Task: estimate the ML-r2SCAN+rVV10 result for a film of Pd(111) on orthorhombic perovskite-structured LaGaO3(100) (remark: this method failed a lab check).
Answer: work of separation 1.42 J/m²